Estimates for ideal, clean interfaces

estimated r²SCAN+rVV10 run on B2 SmRh(100) on C11b TaNi₂(001) finished: work per unit area to separate the interface into two free surfaces = 4.3 J m⁻²
estimated r²SCAN+rVV10 run on cubic LaPd₃(100) on tetragonal ZnGa₂Te₄(001) (remark: this method failed a lab check: work of separation) finished: work per unit area to separate the interface into two free surfaces = 2 J m⁻²
estimated r²SCAN+rVV10 run on orthorhombic CuSe₂(001) on cubic Li₂Te(111) (remark: this method failed a lab check: work of separation) finished: work per unit area to separate the interface into two free surfaces = 0.4 J m⁻²
estimated r²SCAN+rVV10 run on tetragonal FeNi(101) on chalcopyrite CaGeN₂(100) (remark: this method failed a lab check: work of separation) finished: work per unit area to separate the interface into two free surfaces = 3.6 J m⁻²
estimated r²SCAN+rVV10 run on orthorhombic BaAg₂(121) on columbite-type MgNb₂O₆(100) (remark: this method failed a lab check: work of separation) finished: work per unit area to separate the interface into two free surfaces = 1.8 J m⁻²
estimated r²SCAN+rVV10 run on Pmc21 AlGaN2(010) [wurtzite (10-10)] on P-3m1 SrZn2P2(10-11) finished: work per unit area to separate the interface into two free surfaces = 1 J m⁻²
estimated r²SCAN+rVV10 run on C2/m TaSb2(001) on Fm-3m LaN(100) (remark: this method failed a lab check: work of separation) finished: work per unit area to separate the interface into two free surfaces = 2 J m⁻²
estimated r²SCAN+rVV10 run on monoclinic Ni₃Sn₄(100) on hexagonal WC(101̄0) finished: work per unit area to separate the interface into two free surfaces = 3.3 J m⁻²
estimated r²SCAN+rVV10 run on tetragonal Mo₅Si₃(110) on α-Co₂Si(100) finished: work per unit area to separate the interface into two free surfaces = 5 J m⁻²
estimated r²SCAN+rVV10 run on P6/mmm YB2(11-20) on I4/mcm Pt3Ge(112) finished: work per unit area to separate the interface into two free surfaces = 4.6 J m⁻²
estimated r²SCAN+rVV10 run on cubic Rb₂TeCl₆(110) on t-ZrO₂(100) finished: work per unit area to separate the interface into two free surfaces = 0.4 J m⁻²
estimated r²SCAN+rVV10 run on cubic Cu₃NbSe₄(110) on cubic PbTiO₃(100) finished: work per unit area to separate the interface into two free surfaces = 0.6 J m⁻²